Provenance: each value below was estimated by a machine-learned model emulating the named method, and none was calculated or measured. Some random noise has been added.

With exchange and correlation described by ML-estimated DFT-r2SCAN, the interface segregation energy (lowest-energy interface site minus semiconductor bulk site) for one Ag atom in an interstitial position at the buried interface of Cr$_{3}$Si-covered SiGe(110) (remark: an idealized interface) is -2.3 eV.
For substitutional Ga at the interface of Ge(111) with an overlayer of NbB (remark: an idealized interface), the interface segregation energy expected from ML-estimated DFT-r2SCAN is about -0.5 eV.
For Ni (fcc) on Si(100) with one Al atom in place of a host Si atom at the interface (remark: an idealized interface), the segregation energy (best interface site versus semiconductor bulk, negative values favour pile-up) expected from ML-estimated DFT-r2SCAN is -1.7 eV.
The ML-estimated DFT-r2SCAN value of the interfacial dopant segregation energy for a substitutional P atom at the plane of contact between ScAg (relaxed from COD 1509537) and Si(110) (remark: an idealized interface) is -1.03 eV.
The segregation energy per dopant atom for the Mn interstitial at the a-La$_{2}$O$_{3}$/Si(100) interface (remark: an idealized interface; a learned potential made the glass), according to ML-estimated DFT-r2SCAN, is 0.0 eV.
Using ML-estimated DFT-r2SCAN, we find that the dopant segregation energy for one In atom in place of a host Si atom located at the Si(100)/a-Sc$_{0.9}$Al$_{0.1}$O$_{1.5}$ boundary (remark: an idealized interface; a learned potential made the glass) is 0.0 eV.
For reference, the ML-estimated DFT-r2SCAN segregation energy (minimum dopant energy over interface sites minus its energy within the semiconductor) for interstitial Zn at an interface site in the Ni$_{3}$Ge/Ge(111) stack (remark: an idealized interface) is about -2.0 eV.
If you need the interfacial segregation energy for Pt at an interstitial site placed at the RhSi (FeSi type)-on-SiGe(100) interface (remark: an idealized interface), ML-estimated DFT-r2SCAN gives about -2.2 eV.
With exchange and correlation described by ML-estimated DFT-r2SCAN, the segregation energy (minimum dopant energy over interface sites minus its energy within the semiconductor) for Hf$_{2}$Si on SiGe(100) with substitutional P at the interface (remark: an idealized interface) is about -1.7 eV.
The segregation energy (energy change on moving the dopant from inside the semiconductor to its most stable interface site) obtained with ML-estimated DFT-r2SCAN for an extra H atom between lattice sites at the interface of Ge(100) with an overlayer of ScCu$_{2}$Ga (remark: an idealized interface) is about -1.2 eV.
The entry for an extra Pd atom between lattice sites at the Si(111) face beneath a layer of ScSi (CrB type) (remark: an idealized interface) records the ML-estimated DFT-r2SCAN segregation energy (best interface site versus semiconductor bulk, negative values favour pile-up) as -1.12 eV.
For the interfacial segregation energy (energy at the preferred interface site, taking the semiconductor interior as zero) for substitutional S placed at the Pd (fcc)-on-Si(110) interface (remark: an idealized interface), the ML-estimated DFT-r2SCAN value is about -2.8 eV.
For the interfacial segregation energy for a single S interstitial placed at the Ti$_{2}$Ga$_{3}$-on-Si(100) interface (remark: an idealized interface), the ML-estimated DFT-r2SCAN value is -4.1 eV.
The table lists the ML-estimated DFT-r2SCAN solute segregation energy (energy with the dopant at its preferred interface site less that with it in the semiconductor) for PtSn$_{4}$ on Si(110) with an interstitial W atom at the interface (remark: an idealized interface) as -2.0 eV.
System: an interstitial Co atom placed at the Nb$_{3}$Ge-on-Si(111) interface (remark: an idealized interface); functional: ML-estimated DFT-r2SCAN; interfacial segregation energy: -2.1 eV.
Method: ML-estimated DFT-r2SCAN; property: best-site segregation energy (interface minus semiconductor interior); structure: a single Au interstitial sitting between the SrSi film and the SiGe(110) surface (remark: an idealized interface); value: about -3.2 eV.
Evaluating the best-site segregation energy for Sn on a host lattice site at an interface site in the Mg/Si(111) stack (remark: an idealized interface) with ML-estimated DFT-r2SCAN gives about -1.2 eV.
